Calculated results with some random noise added

Compound, Space group, Case, Method, Remark, Result
monoclinic HfO2, P21/c, Ba on Hf's site next to S on O's site, approximate HSE, Ba_Hf–S_O(+4) may not be converged, trap level Et − Ev (4+/2+) 1.46 eV
α-aluminum(III) oxide, "R-3c, no. 167", Al-site vacancy paired with a Ge substitutional on Al, approximate HSE, Ge_Al–v_Al can rearrange into a lower defect, trap level Et − Ev (1-/2-) 1.6 eV
wurtzite AlN, P63mc, Hf on Al's site next to Hf on Al's site, approximate HSE, -, trap level Et − Ev (1+/0) 3.72 eV
4H-carborundum, "P63mc, no. 186", Sc substitutional on Si paired with an O substitutional on C, approximate HSE, -, trap level Et − Ev (1+/0) 2.02 eV
baddeleyite (zirconium(IV) oxide), -, Mg substitutional on Zr paired with a Cl substitutional on O, approximate HSE, -, trap level Et − Ev (1-/2-) 4.91 eV
low quartz (silicon(IV) oxide), -, H interstitial paired with the H interstitial, approximate HSE, the host may rearrange around H_i–H_i(-2), trap level Et − Ev (0/2-) 6.94 eV
bixbyite yttrium sesquioxide, -, Si substitutional on Y paired with a Hf substitutional on Y, approximate HSE, -, trap level Et − Ev (1-/2-) 5.9 eV
hexagonal lanthanum sesquioxide, "P-3m1, no. 164", O-site vacancy paired with a Sr substitutional on La, approximate HSE, -, acceptor ionization energy (0/1-) 4.45 eV